1. ScBeB (space group #194): ML-r2SCAN meta-GGA average interband ε₂ between 800 and 2500 nm 20
2. Sr9Sn3Pd8Pt16 (space group #64): ML-r2SCAN meta-GGA average interband ε₂ between 800 and 2500 nm 38
3. Zn2MoSi (space group #123): ML-r2SCAN meta-GGA average interband ε₂ between 800 and 2500 nm 14
4. RaPtCu2 (space group #160): ML-r2SCAN meta-GGA average interband ε₂ between 800 and 2500 nm 19
5. PtCaCu2Si2 (space group P-3m1): ML-r2SCAN meta-GGA average interband ε₂ between 800 and 2500 nm 20
6. Na3Zn2Si2 (space group #12): ML-r2SCAN meta-GGA average interband ε₂ between 800 and 2500 nm 9
7. Sc3CuAl3Sn2 (space group P-62m): ML-r2SCAN meta-GGA average interband ε₂ between 800 and 2500 nm 26
8. Pd2Ge6Al (space group C2/m): ML-r2SCAN meta-GGA average interband ε₂ between 800 and 2500 nm 28
9. ZrRhCo (space group #224): ML-r2SCAN meta-GGA average interband ε₂ between 800 and 2500 nm 34
10. La5RuSn2 (space group #55): ML-r2SCAN meta-GGA average interband ε₂ between 800 and 2500 nm 30
11. Sr3Zn4Sn2Pd12N3 (space group P31m): ML-r2SCAN meta-GGA average interband ε₂ between 800 and 2500 nm 33
12. Pd5Ga2Te4 (space group #7): ML-r2SCAN+rVV10 average interband ε₂ between 800 and 2500 nm 39
13. La3Ag4Ga4 (space group #71): ML-r2SCAN meta-GGA average interband ε₂ between 800 and 2500 nm 34
14. Y3Cu4Ca2Si2 (space group #160): ML-r2SCAN meta-GGA average interband ε₂ between 800 and 2500 nm 34
15. Sc6Si2BiSe3 (space group #44): ML-r2SCAN+rVV10 average interband ε₂ between 800 and 2500 nm 12
16. Y2Cu6Zn (space group #164): ML-r2SCAN meta-GGA average interband ε₂ between 800 and 2500 nm 52